Mn3Si6O16 (P-1) was studied in ML-r²SCAN+U, where its modulus of rigidity (G) equals 34.2 GPa.

Ca5La (P4/mmm) was studied in ML-r2SCAN meta-GGA, where its modulus of rigidity (G) equals 10.4 GPa.

Mn2RhS4 (Imma) was studied in ML-r2SCAN meta-GGA, where its modulus of rigidity (G) equals 29.4 GPa.

Ir3Zn (Imm2) was studied in ML-r2SCAN meta-GGA, where its modulus of rigidity (G) equals 132 GPa.

Within ML-r2SCAN meta-GGA, MoZn5 (C2/m) is found to have a modulus of rigidity (G) of 57 GPa.

Within ML-r2SCAN meta-GGA, MgRh2Sb (I4/mmm) is found to have a modulus of rigidity (G) of 70 GPa.

Fr3Al12O5N9 (P-42m) was studied in ML-r²SCAN+rVV10, where its modulus of rigidity (G) equals 40.7 GPa.

In3Mg2Ni2 (C2/m) was studied in ML-r2SCAN meta-GGA, where its modulus of rigidity (G) equals 37.8 GPa.